compound & symmetry & functional & lowest Drude plasma frequency [eV] \\
\hline
Sr16TaV7Bi16 & #12 & ML-r2SCAN+rVV10 & 0.30 \\
U2Ta & #191 & ML-r2SCAN & 3.68 \\
SrMgTi & P4/nmm & ML-r2SCAN & 1.16 \\
PdAg2Cs6 & #12 & ML-r2SCAN & 1.74 \\
YAl8Cr7AsP7 & #62 & ML-r2SCAN & 0.58 \\
HfInGe & P-6m2 & ML-r2SCAN & 4.30 \\
Ba2Zr9In9Ni4 & Pm & ML-r2SCAN & 0.87 \\
V4Te8PdRu & #7 & ML-r2SCAN & 0.86 \\